Predictions of a model fitted to DFT for possibly hypothetical materials (not simulated directly)

- trigonal Y6MgSn2S14 (P3), Al at the Mg position (Al_{Mg}): ML-r2SCAN, against HSE06's band edges depth ΔE of the deepest defect level from the closer of Ec and Ev 0.7 eV
- orthorhombic barium orthogermanate (Pna21), Ni in an interstitial position (Ni_{i}): ML-r2SCAN, against HSE06's band edges depth ΔE of the deepest defect level from the closer of Ec and Ev 2.4 eV
- orthorhombic Ge4O4S3 (Amm2), Ni at the Ge position (Ni_{Ge}): ML-r2SCAN, against HSE06's band edges depth ΔE of the deepest defect level from the closer of Ec and Ev 1.1 eV
- cubic ordered Ga0.75Al0.25P (P-43m), Cr at the Ga position (Cr_{Ga}): ML-r2SCAN, against HSE06's band edges depth ΔE of the deepest defect level from the closer of Ec and Ev 0.9 eV